ML estimates for materials that may not exist (not simulated directly).

ML-r2SCAN run on amorphous SiO2/HfO2 with an oxide layer of 50% Dy and 50% Ge (remark: a learned potential made the glass; this method failed a lab check; the HfO2 is largely crystalline) finished: threshold voltage shift = -0.199 V
ML-HSE06+SOC run on CdSe/Hg0.625Cd0.375Te on GaSb(110) (remark: this method failed a lab check) finished: valence band discontinuity ΔEv (positive if higher in CdSe) = -1.30 eV
ML-r2SCAN with HSE06 band edges run on Mg₄Nb₂O₉ [P3̄c1, #165], F_O, at the chemical potential limit most favorable to the defect (remark: further charges may be stable) finished: formation energy (EF = Eg/2) = -0.51 eV
an ML model of a dielectric-dependent hybrid+SOC run on β-Al₀.₅In₀.₅GaO₃/β-Al₀.₂₅Ga₁.₇₅O₃ heterojunction on β-Al₀.₅In₀.₂₅Ga₁.₂₅O₃(010) (remark: this method failed a lab check) finished: conduction band discontinuity ΔEc (positive if higher in β-Al₀.₂₅Ga₁.₇₅O₃) = 0.32 eV